# Predictions of a model fitted to DFT for real and hypothetical materials (not first-principles results)

Calculations on Ni3Ti9ScZr12Sb8 (I4/m) with ML-r²SCAN yield a magnetic moment per atom of 0.00 μB per atom.
Calculations on Zr2NdN2 (Immm) with ML-r²SCAN (remark: 4f moments left out) yield a magnetic moment per atom of 0.00 μB per atom.
With ML-optB86b-vdW, we obtain for PdMn2Br6 (Pmna) a magnetic moment per atom of 0.00 μB per atom.
Calculations on Hg2CaF6 (P4_2/mnm) with ML-r²SCAN yield a magnetic moment per atom of 0.00 μB per atom.